ML-r²SCAN+rVV10 predicts that a (010) slab of La2 O6 Zn1 Zr1 [#14] has an E_vac − E_VBM of 5.9 eV.
ML-r²SCAN gives the (20-1) surface of Ba3Ta2VO9 [Cc] an E_vac − E_VBM of 2.0 eV.
ML-r²SCAN+rVV10 predicts that a (100) slab of Ge1 S3 Si1 [#14] has an E_vac − E_VBM of 6.1 eV.
ML-r²SCAN gives a (010) slab of Ba2 H6 Pt1 [#64] an E_vac − E_VBM of 4.6 eV.
ML-r²SCAN predicts that a (10-10) slab of Ba2 Pd1 Se1 [#157] has an E_vac − E_VBM of 2.9 eV.
ML-r²SCAN predicts that a (011) slab of Ca2 Cu1 O6 Te1 [#14] has an E_vac − E_VBM of 5.0 eV.
ML-r²SCAN+rVV10 predicts that a (001) slab of F5 Tl1 Zr1 [#14] has an E_vac − E_VBM of 7.5 eV.
ML-r²SCAN gives a (11-1) slab of Cu1 Mg1 O7 P2 [#5] an E_vac − E_VBM of 7.2 eV.